Machine-learning estimates for possibly hypothetical materials (not first-principles results):

## (100)-oriented MgZn2Zr surface (P4/mmm)
ML-DFT (r2SCAN) results
surface energy: 1.56 J/m2